At the ML-r2SCAN+rVV10 with HSE06 band edges level, orthorhombic LaRh (001)/tetragonal Ba2ZrO4 (001) (remark: this method failed a lab check) shows a ΦBn of 0.6 eV.

According to ML-DFT-r2SCAN, a neutral Se vacancy in Y6AuP2Se3 (space group C2/m) (Se-rich) has an energy of formation of 4.7 eV.